# Learned estimates of DFT results for known or invented materials (not first-principles results)

- amorphous Hf–Y–O–N (36.7 at.% Hf, 1.9 at.% Y, 31.3 at.% O and 30.1 at.% N): ML-r²SCAN (remark: a learned potential made the glass) static dielectric constant 24.8
- monoclinic Al$_{11}$AgCa (space group C2/m, No. 12): ML-r²SCAN plasma frequency 6.78 eV
- InP/HgZnSe (62.5% Hg) interface (substrate: InP(001)): ML-HSE06 + SOC (remark: this method failed a lab check) electron barrier from the first layer into the second -0.79 eV
- interface between Sc$_{5}$Sn$_{3}$ and CdTe(001): ML-r²SCAN with HSE06 band edges (remark: this method failed a lab check) electron barrier 0.16 eV
- amorphous Si–Ta–O–N (31.7 at.% Si, 4.3 at.% Ta, 43.5 at.% O and 20.5 at.% N): ML-r²SCAN (remark: a learned potential made the glass) formation energy -2.20 eV/atom
- Cu3Al on amorphous ZrO2: ML-r²SCAN (remark: a learned potential made the glass) unrelaxed work of separation 1.54 J/m²
- Lu2O3 (space group P-3m1), (0001) surface, from the bulk band edges: ML-HSE ionization potential 7.27 eV
- amorphous W79Ba14Y7 oxynitride with 60% N: ML-r²SCAN (remark: a learned potential made the glass) static dielectric constant 18.0